Approximate values from a learned model for known or invented materials (not calculations):

Calculations on Im-3m W(110) on R3c LiTaO3(11-20) with ML-r²SCAN+rVV10 with HSE06 band edges (remark: this method failed a lab check) yield a Schottky barrier Φn of 1.09 eV.
With ML-r²SCAN+rVV10 with HSE06 band edges, we obtain for zirconium monogermanide (110) [Pnma] on zinc aluminum selenide (100) [I-4] (remark: this method failed a lab check) a Schottky barrier Φn of 1.37 eV.
With ML-r²SCAN+rVV10 with HSE06 band edges, we obtain for Pm-3m CoAl(110) on Ia-3d Y3Al5O12(110) (remark: this method failed a lab check) a Schottky barrier Φn of 2.31 eV.
With ML-r²SCAN+rVV10 with HSE06 band edges, we obtain for cobalt monosilicide (100) [P213] on Sr2PdO3(001) [Immm] (remark: this method failed a lab check) a Schottky barrier Φn of 0.57 eV.
Calculations on Pm-3n W(110) on R-3m CaGa2As2(11-20), fit 3 with ML-r²SCAN+rVV10 with HSE06 band edges (remark: this method failed a lab check) yield a Schottky barrier Φn of 0.68 eV.
With ML-r²SCAN+rVV10 with HSE06 band edges, we obtain for Fm-3m TiN(100) on P21/c La2Si2O7(011) (remark: this method failed a lab check) a Schottky barrier Φn of 2.83 eV.
With ML-r²SCAN+rVV10 with HSE06 band edges, we obtain for niobium ditelluride (10-1) [C2/m] on magnesium chloride (0001) [P-3m1] (remark: this method failed a lab check) a Schottky barrier Φn of 2.87 eV.
Calculations on palladium monotelluride (10-10) [P63/mmc] on SiC2N4(111) [Pn-3m] with ML-r²SCAN+rVV10 with HSE06 band edges (remark: this method failed a lab check) yield a Schottky barrier Φn of 3.54 eV.
Calculations on Sr2Nb5O9(001) [P4/mmm] on gallium arsenide (100) [F-43m], lattice match 2 with ML-r²SCAN+rVV10 with HSE06 band edges (remark: this method failed a lab check) yield a Schottky barrier Φn of 0.45 eV.
With ML-r²SCAN+rVV10 with HSE06 band edges, we obtain for cobalt(0001) [P63/mmc] on tin disulfide (0001) [P-3m1] (remark: this method failed a lab check) a Schottky barrier Φn of 0.57 eV.
With ML-r²SCAN+rVV10 with HSE06 band edges, we obtain for palladium diarsenide (100) [Pa-3] on cesium bromide (110) [Pm-3m] (remark: this method failed a lab check) a Schottky barrier Φn of 3.62 eV.
With ML-r²SCAN+rVV10 with HSE06 band edges, we obtain for Pd3Te2(010) [Cmcm] on beryllium aluminate (100) [Pnma] (remark: this method failed a lab check) a Schottky barrier Φn of 5.39 eV.
With ML-r²SCAN+rVV10 with HSE06 band edges, we obtain for Fm-3m Au(111) on Pna21 MgGeN2(010) (remark: this method failed a lab check) a Schottky barrier Φn of 2.07 eV.
With ML-r²SCAN+rVV10 with HSE06 band edges, we obtain for antimony(01-15) [R-3m] on aluminum phosphide (110) [F-43m] (remark: this method failed a lab check) a Schottky barrier Φn of 0.83 eV.
With ML-r²SCAN+rVV10 with HSE06 band edges, we obtain for tungsten diboride (10-12) [P63/mmc] on OsAs2(101) [Pnnm] (remark: this method failed a lab check) a Schottky barrier Φn of 0.58 eV.
With ML-r²SCAN+rVV10 with HSE06 band edges, we obtain for palladium monogermanide (101) [Pnma] on hafnium triselenide (001) [P21/m] (remark: this method failed a lab check) a Schottky barrier Φn of 0.22 eV.
With ML-r²SCAN+rVV10 with HSE06 band edges, we obtain for nickel(II) sulfide (11-20) [R3m] on Sb2Te2Se(0001) [R-3m] (remark: this method failed a lab check) a Schottky barrier Φn of 0.16 eV.
With ML-r²SCAN+rVV10 with HSE06 band edges, we obtain for Ta2Se3(10-1) [P21/m] on scandium oxysulfide (0001) [P63/mmc] (remark: this method failed a lab check) a Schottky barrier Φn of 1.18 eV.
With ML-r²SCAN+rVV10 with HSE06 band edges, we obtain for P63/mmc Zr(0001) on P63/mmc MoTe2(0001) (remark: this method failed a lab check) a Schottky barrier Φn of 0.44 eV.
Calculations on LaPd3(100) [Pm-3m] on calcium magnesium nitride (0001) [P-3m1] with ML-r²SCAN+rVV10 with HSE06 band edges (remark: this method failed a lab check) yield a Schottky barrier Φn of 2.41 eV.
Calculations on yttrium dihydride (111) [Fm-3m] on silicon disulfide (010) [Ibam] with ML-r²SCAN+rVV10 with HSE06 band edges (remark: this method failed a lab check) yield a Schottky barrier Φn of 0.61 eV.
Calculations on titanium hydride (101) [I4/mmm] on potassium hydride (100) [Fm-3m] with ML-r²SCAN+rVV10 with HSE06 band edges (remark: this method failed a lab check) yield a Schottky barrier Φn of 0.96 eV.
Calculations on Pm-3n Nb3Sn(111) on P-3m1 CaMg2N2(10-11) with ML-r²SCAN+rVV10 with HSE06 band edges (remark: this method failed a lab check) yield a Schottky barrier Φn of 1.31 eV.
With ML-r²SCAN+rVV10 with HSE06 band edges, we obtain for CuAl(001) [C2/m] on Si3Ge(210) [P-4m2] [diamond structure (310)] (remark: this method failed a lab check) a Schottky barrier Φn of 0.48 eV.
With ML-r²SCAN+rVV10 with HSE06 band edges, we obtain for Fm-3m Ag(100) on I4mm Pb2ZrTiO6(100) [perovskite (110)] (remark: this method failed a lab check) a Schottky barrier Φn of 0.90 eV.
With ML-r²SCAN+rVV10 with HSE06 band edges, we obtain for rhodium(100) [Fm-3m] on silicon carbide (110) [F-43m] (remark: this method failed a lab check) a Schottky barrier Φn of 0.83 eV.
Calculations on P63/mmc Pt2Si3(0001) on P43212 ZnP2(001) with ML-r²SCAN+rVV10 with HSE06 band edges (remark: this method failed a lab check) yield a Schottky barrier Φn of 0.94 eV.
Calculations on TaMoN(001) [P4/nmm] on Ag2BaS2(0001) [P-3m1] with ML-r²SCAN+rVV10 with HSE06 band edges (remark: this method failed a lab check) yield a Schottky barrier Φn of -0.14 eV.
Calculations on niobium diboride (0001) [P6/mmm] on BeO2H2(001) [P212121] with ML-r²SCAN+rVV10 with HSE06 band edges (remark: this method failed a lab check) yield a Schottky barrier Φn of 2.24 eV.
With ML-r²SCAN+rVV10 with HSE06 band edges, we obtain for chromium dioxide (101) [P42/mnm] on cesium sulfide (001) [Pnma] (remark: this method failed a lab check) a Schottky barrier Φn of 2.65 eV.
Calculations on sodium(111) [Im-3m] on potassium hydride (100) [Fm-3m] with ML-r²SCAN+rVV10 with HSE06 band edges (remark: this method failed a lab check) yield a Schottky barrier Φn of 1.07 eV.
Calculations on tantalum diboride (10-12) [P6/mmm] on aluminum nitride (0001)A [P63mc], lattice match 2 with ML-r²SCAN+rVV10 with HSE06 band edges (remark: this method failed a lab check) yield a Schottky barrier Φn of 2.71 eV.